Neural-network predictions for materials that may not exist:

[ML-r2SCAN+rVV10] orthorhombic CrIn3O6Te6Zn2 [Pmma] (remark: without LO-TO splitting): highest zone-center phonon frequency = 615 cm-1
[an ML model of a dielectric-dependent hybrid with spin–orbit coupling] Na0.5Ag0.5TaO3/NaTa0.25Nb0.75O3 heterojunction, strained to BaTiO3 (001) (remark: this method failed a lab check): electron barrier from the first layer into the second = -0.6 eV
[ML-r2SCAN+rVV10 with HSE06 band edges] monolayer BiOCl on VN(100) (remark: this method failed a lab check): electron barrier = -0.4 eV
[ML-HSE06 with spin–orbit coupling] In0.3125Al0.6875As0.6875P0.3125/Al0.8125Ga0.1875As0.9375P0.0625 heterojunction, strained to GaAs (001) (remark: this method failed a lab check): electron barrier from the first layer into the second = 0.0 eV
[ML-r2SCAN+rVV10] monolayer α-In2Se3 (octahedral In down) on As(0001): unrelaxed work of separation = 0.3 J/m²
[ML-HSE06] rhombohedral Ca3Pb4S7 [R3]: estimated band gap = 2.4 eV
[ML-r2SCAN] monoclinic B2C5La4 [C2/m]: plasma frequency = 2.3 eV
[ML-r2SCAN] rhombohedral Ba3IrO9Rh2 [R-3m]: estimated band gap = 0.0 eV
[ML-r2SCAN] amorphous Bi43Zr29Pb23Al5 oxynitride with 35% N (remark: a learned potential made the glass): static dielectric constant = 25
[ML-r2SCAN+rVV10] bilayer Pb5Se2I6 (remark: this method failed a lab check): work of separation = 0.22 J/m²
[ML-HSE06 with spin–orbit coupling] In0.5Ga0.5Sb/AlSb heterojunction, strained to In0.625Al0.375P (001) (remark: this method failed a lab check): hole barrier from the first layer into the second = 0.7 eV
[ML-r2SCAN+rVV10] Si0.61Al0.39OxNy glass (N/(N+O) = 0.08) (remark: a learned potential made the glass): formation energy = -2.8 eV/atom
[ML-r2SCAN] Ti3Si [Immm], (013) surface: work function = 3.8 eV
[ML-r2SCAN] triclinic Au3Cu12In2Sb3Sn6 [P1] (remark: without LO-TO splitting): highest zone-center phonon frequency = 205 cm-1
[ML-r2SCAN] ZrScAl3ZnCo6 [P-1]: shear modulus = 92 GPa
[ML-r2SCAN] tetragonal GeHfO8Ti2 [I-42m], single Ge ↔ Hf site swap, charge: 0: energy to exchange two nearby atoms = 1.6 eV